crystal, symmetry, case, functional, impurity solution energy relative to its pure element [eV]
palladium, Fm3̄m, dilute-limit Pt incorporation, ML-r2SCAN meta-GGA, -0.10